These calculated values have been blurred a little, so none is exact

Within approximate HSE06, H at an interstitial site as a nearest neighbour of F substituting for O in theta-Al2O3 is found to have a binding energy of the complex formed via F_O(+1) + H_i(-1) → F_O–H_i(0) of 0.73 eV.
Within approximate HSE06, N on the O sublattice with Ga substituting for Zr as its nearest neighbour in monoclinic ZrO2 (remark: Ga_Zr–N_O(+6) may not be converged; the host may rearrange around Ga_Zr(+1)) is found to have a complex binding energy for total charge +6 of 2.26 eV.